Approximate values: calculated results with some random noise added.

Using approximate HSE06, we find that the metastable transition level below conduction band (+4/+3) for Ca_{Zr}-C_{O} in monoclinic ZrO2 (P21/c, monoclinic) is 1.94 eV.
[approximate HSE06] The metastable transition level below conduction band (+1/0) for In_{Zn}-F_{O} in wurtzite ZnO is 0.36 eV.
The metastable transition level below conduction band (0/-1) that approximate HSE06 assigns to v_{Y}-v_{O} in bixbyite Y2O3 is about 3.9 eV.
What does approximate HSE06 give for the metastable transition level below conduction band (-1/-2) of Ga on Mg's site next to N on O's site in MgO (Fm-3m)? about 0.15 eV.
The metastable transition level below conduction band (0/-1) obtained with approximate HSE06 for Sr on Zr's site next to Ta on Zr's site in monoclinic ZrO2 (P21/c) is about 3.97 eV.
Q: What is the approximate HSE06 metastable transition level below conduction band (+3/+2) for Ti_{Si}-F_{C} in 4H-SiC? A: 1.98 eV.
The value we adopt for the approximate HSE06 metastable transition level below conduction band (-1/-2) of the Ge_{La} defect in hexagonal La2O3 (P-3m1, trigonal) is 0.4 eV.
If you need the metastable transition level below conduction band (-1/-2) for N_{O}-C_{Al} in α-Al2O3 (R-3c, rhombohedral), approximate HSE06 gives about 3.14 eV.
The approximate HSE06 value of the metastable transition level below conduction band (-1/-2) for Be on Ga's site next to O on As's site in zinc-blende GaAs (F-43m) (remark: the host may rearrange around Be_Ga–O_As(-2)) is 0.4 eV.
For reference, the approximate HSE06 metastable transition level below conduction band (+2/+1) for Nb_{Sn}-N_{O} in rutile SnO2 is about 2.22 eV.
With exchange and correlation described by approximate HSE06, the metastable transition level below conduction band (-2/-3) for v_{Si}-S_{O} in low quartz (SiO2) is about 0.8 eV.
